Formula, Space group, Case, Functional, Remark, Result
TaRu on α-Ga2O3(11-20), -, -, ML-DFT (r2SCAN), -, interfacial energy -1.9 J m-2
amorphous SiO2/HfO2 stack with a layer of samarium oxide, -, -, ML-DFT (r2SCAN), a learned potential made the glass; this method failed a lab check; the HfO2 is largely crystalline, ΔV_th -0.49 V
Si2Ag4Te3SeS2, I23, -, ML-r²SCAN+rVV10, -, ε_s 11
Hf, Im-3m, dilute Mo solute, ML-DFT (r2SCAN), -, solution energy E_sol (elemental solute reference) 0.7 eV
In0.0625Al0.25Ga0.6875N/Al0.4375Ga0.5625N on Al0.25Ga0.75N(10−10), -, -, ML-HSE06+SOC, this method failed a lab check, VBO (In0.0625Al0.25Ga0.6875N relative to Al0.4375Ga0.5625N) 0.2 eV
VRh3Ga2, P6mm, -, ML-DFT (r2SCAN), -, bulk modulus B_0 206 GPa
orthorhombic BeHg3S4, Pmn21, -, ML-r²SCAN and r²SCAN+rVV10, -, ε_s 18
amorphous As27Ga12Al5Te56, -, -, ML-r²SCAN+D3, a learned potential made the glass, ΔE_form -0.1 eV/atom